Learned estimates of DFT results for possibly hypothetical materials:

We ran ML-DFT-r2SCAN on the (301) surface of TaPd12Al3 [#127] and found that its surface formation energy is 1.78 J m⁻².